Surrogate-model predictions

Calculations on Pm-3m ScPd3(111) on P63/mmc MoS2(0001) with ML-predicted r2SCAN+rVV10 (remark: this method failed a lab check: work of separation) yield a work of separation W_sep of 1.36 J/m².